At the ML-PBEsol level, the (210) surface plane of CaSc2O4 in Pnma shows an ionization potential of 5.56 eV.

At the ML-r2SCAN+rVV10 level, the (011) surface of N4P2F12 in P21/c shows an ionization potential of 9.56 eV.

At the ML-r2SCAN+rVV10 level, the (0001) surface plane of GaGeS in P-3m1 shows an ionization potential of 5.03 eV.

At the ML-r²SCAN level, the (101) surface of K2Th2O5 in Pnna shows an ionization potential of 3.82 eV.

According to ML-r2SCAN+rVV10, the (010) surface plane of BiAlSe3 in Cmc2_1 has an ionization potential of 6.17 eV.

According to ML-r²SCAN, the (001) surface plane of ordered Cd0.5Zn0.5S2 in P-4 has an ionization potential of 5.68 eV.

According to ML-r²SCAN, the (100) surface of Y3BiO7 in Pnma has an ionization potential of 5.56 eV.

At the ML-r2SCAN+rVV10 level, the (1-10) surface plane of BeSb2Te4 in P1 shows an ionization potential of 4.96 eV.

According to ML-r2SCAN+rVV10, the (010) surface plane of Cd3Ti2O7 in Cmc2_1 has an ionization potential of 6.43 eV.

According to ML-r2SCAN+rVV10, the (10-11) surface plane of NaCoOSe in P6_3mc has an ionization potential of 4.49 eV.

According to ML-r²SCAN, the (110) surface of GaPo2S5F in P4mm has an ionization potential of 5.99 eV.

At the ML-r2SCAN+rVV10 level, the (01-14) surface of CsKTl2Te2 in P-3m1 shows an ionization potential of 3.75 eV.

According to ML-r²SCAN, the (010) surface plane of CsErZnO3 in Cmcm (remark: 4f levels left out) has an ionization potential of 2.77 eV.

According to ML-r2SCAN+rVV10, the (130) surface of BaSrMgP2 in Cmc21 has an ionization potential of 3.20 eV.

According to ML-r²SCAN, the (010) surface of RbTlO2 in C2/c has an ionization potential of 4.07 eV.

At the ML-r²SCAN level, the (01-12) surface plane of Sr3NiNb2O9 in P-3m1 shows an ionization potential of 5.30 eV.

According to ML-r²SCAN, the (010) surface of Y2BiWO8 in P-1 has an ionization potential of 5.98 eV.

At the ML-r2SCAN+rVV10 level, the (001) surface plane of Cu2MnGeS4 in I-42m shows an ionization potential of 5.17 eV.

At the ML-r²SCAN level, the (010) surface plane of Ba2Ta2O7 in Cmcm shows an ionization potential of 7.29 eV.

According to ML-r²SCAN, the (11-1) surface plane of InVO4 in P2/c has an ionization potential of 7.40 eV.

At the ML-r2SCAN+rVV10 level, the (011) surface plane of ZnIn2SiSe6 in Pm shows an ionization potential of 5.90 eV.

At the ML-r²SCAN level, the (-112) surface plane of Hf3SnO8 in P-1 shows an ionization potential of 6.91 eV.

According to ML-r²SCAN, the (010) surface of K2Y2In2SeO10 in P21/c has an ionization potential of 4.90 eV.

At the ML-r2SCAN+rVV10 level, the (010) surface plane of CsCu2NbSe4 in Ama2 shows an ionization potential of 4.21 eV.

According to ML-r²SCAN, the (21-34) surface plane of ordered Mg0.25Zn0.75CO3 in R-3 has an ionization potential of 6.86 eV.

At the ML-r2SCAN+rVV10 level, the (001) surface plane of HgAl2Te3S in P1 shows an ionization potential of 5.72 eV.

At the ML-r2SCAN+rVV10 level, the (001) surface plane of KP3O8 in P2_1/m shows an ionization potential of 7.37 eV.

According to ML-r²SCAN, the (110) surface of CaCd2Te3 in Imm2 has an ionization potential of 5.79 eV.

According to ML-r²SCAN, the (211) surface plane of CaMgAlPN4 in I-4 has an ionization potential of 4.16 eV.

At the ML-r2SCAN+rVV10 level, the (0001) surface of Li3TbSe3 in R-3 (remark: 4f levels left out) shows an ionization potential of 4.85 eV.

At the ML-r²SCAN level, the (01-1) surface plane of Ba2PbTiO6 in P1 shows an ionization potential of 5.48 eV.

According to ML-r²SCAN, the (001) surface of Cu2BeSiS4 in P-42m has an ionization potential of 4.53 eV.